These calculated values have been blurred a little, so none is exact

approximate HSE06 run on HfZrO4 (Pc), Al on the Zr site next to W at a Hf site, an ordered alloy finished: transition level below conduction band (-1/-2) = 0.94 eV